Surrogate-model predictions

Q: What does ML-predicted HSE06 give for Ba on Ge's site next to Si on O's site in rutile GeO2 (remark: shallow levels aren't counted)?
A: The +4/+2 charge-state transition energy above the VBM is 1.75 eV.

Task: estimate the ML-HSE06 result for the Cd_Si-S_Si complex in silicon.
Answer: charge-neutral pair binding energy 2.92 eV

Task: estimate the surrogate hybrid DFT (HSE06) result for substitutional tin on the molybdenum site paired with interstitial vanadium in 2H-moly disulfide (P6_3/mmc).
Answer: binding energy (positive if they attract) (Sn_Mo(-1) + vanadium_i(+2) → Sn_Mo–vanadium_i(+1)) 1.3 eV

Q: What does surrogate HSE06 give for a V_Si vacancy beside a Si_C substitution in 4H-SiC (P63mc)?
A: The binding energy (Fermi level at the valence band's top) is 3.55 eV.

Q: What does estimated HSE06 give for the 1NN complex of a single Ge atom replacing Zr with the W_Zr substitutional defect in monoclinic ZrO2 (P21/c)?
A: The binding energy of the pair in charge state -2 is 0.09 eV.

Task: estimate the ML-predicted HSE06 result for P_int, q = +3 in SiO2 (P3221) (α-quartz).
Answer: rate-limiting migration barrier 1.33 eV

Q: What does estimated HSE06 give for the first-neighbour pair formed by a single As interstitial and a single Fe atom replacing B in zinc-blende BAs (remark: shallow levels aren't counted)?
A: The +2/+1 ionization level above the VBM is 0.09 eV.

Q: What does ML-estimated r2SCAN give for the Mo_N–V_N complex in TaN (WC-type)?
A: The long-range migration barrier is 4.91 eV.

Task: estimate the ML-hybrid DFT (HSE06) result for a complex of a Be-on-Si substitution and interstitial vanadium in sinoite (Si$_{2}$N$_{2}$O).
Answer: binding energy (E$_{F}$ at the CBM, positive means attraction) -0.65 eV

Q: What does estimated HSE06 give for a nearest-neighbor pair of the La vacancy and a C_La substitution in A-type La2O3?
A: The pair binding energy at total charge 0 is 0.82 eV.

Q: What does ML-r2SCAN give for interstitial Cu diffusion in BN (F-43m) (zinc-blende, charge +2)?
A: The activation energy for migration is 0.82 eV.

Q: What does estimated HSE06 give for a nearest-neighbor pair of a Cl atom at an interstitial site and a Ca atom occupying a Zn site in zinc-blende ZnTe?
A: The binding energy (positive if they attract) (Fermi level at the conduction band's bottom) is 0.29 eV.